Properties predicted by machine learning for possibly hypothetical materials (not simulated directly):

ML-r2SCAN predicts that intermetallic Ba3Ag4Sn8 [#12] has a bare plasma frequency ωpl of 3.2 eV.

ML-r2SCAN gives the (0001) face of sodium manganese arsenide NaMnAs [#166] an ionization energy of 2.1 eV.

an ML model of a dielectric-dependent hybrid + spin-orbit coupling predicts that the BaTi0.25Hf0.75O3/SrHfO3 heterojunction grown on SrTiO3(001) (remark: this method failed a lab check) has a barrier height for holes going from BaHf0.75Ti0.25O3 to SrHfO3 of 0.2 eV.

ML-r2SCAN predicts that GaAlSiO5 [Pnma] has an effective mass of electrons of 0.4 m0.

ML-r2SCAN gives HfBiB3NF13 [P63/m] a high-frequency dielectric constant ε∞ (r2SCAN) of 2.4.

ML-r2SCAN+rVV10 with HSE06 band edges predicts that GeAsSe (001) [Pnna] deposited on WSe2 (0001) [P6_3/mmc] has a barrier height for holes going from GeAsSe to WSe2 of -1.0 eV.

ML-r2SCAN+rVV10 gives CoMoC2O4La2H8 [#14] a shear modulus of 28 GPa.

ML-HSE06 gives Cs2Cd2GaAlTe6 [P21] an E_f of -0.8 eV atom⁻¹.

ML-r2SCAN predicts that the scandium hafnium zirconium phosphide ScHfZr2P4 [#10] has an E_f of -1.5 eV atom⁻¹.

ML-r2SCAN gives the (331) face of CaRh2B2C [#69] a workfunction of 3.9 eV.

ML-r2SCAN gives the (100) surface of Zr8Pt3Zn [P4/mmm] a workfunction of 3.5 eV.

ML-r2SCAN gives intermetallic PrZn4Al8 [#139] a ρ(300 K) of 15 μΩ·cm.

ML-r2SCAN+rVV10 gives Ba14Sr2Si7GeS32 [#14] an effective mass of a hole (m*h) of 6 m0.

ML-r2SCAN+rVV10 gives non-crystalline Sn0.76Hf0.16Ge0.08O2 (remark: a learned potential made the glass) a mass density (ρ) of 6.9 g/cm3.

ML-HSE06 predicts that MgGeSe2 [#166] has an electronic part of the relative permittivity (εel) of 12.

ML-r2SCAN+rVV10 gives La4PtN2Te2 [C2/m] an effective mass of a hole (m*h) of 0.8 m0.

ML-G0W0 with spin-orbit coupling gives Sr4Ta2O9 [P-3c1] a predicted band-gap energy of 6.5 eV.

ML-r2SCAN predicts that the yttrium indium oxide YInO3 [#62] (remark: without LO-TO splitting) has a highest Γ-point phonon frequency of 633 cm-1.

ML-r2SCAN+rVV10 predicts that the (211) face of Na4WSe4S [#62] has an ionization energy of 4.8 eV.

ML-r2SCAN predicts that Ca3(AsO4)2 [#12] has a shear modulus of 36 GPa.

ML-r2SCAN predicts that Ti6N5 [P63/mcm] has a shear modulus of 162 GPa.

ML-optB86b-vdW predicts that the strontium selenide Sr4Se3 [#221] has an E_f of -1.8 eV atom⁻¹.

ML-r2SCAN predicts that the (001) face of strontium aluminum tantalum oxide SrAlTaO5 [#15] has a surface formation energy of 1.2 J m-2.

ML-r2SCAN gives the copper indium titanium sulfide Cu2In2TiS4 [#132] a κL (avg., isotopically pure, 300 K, r2SCAN-BTE) of 0.5 W/mK.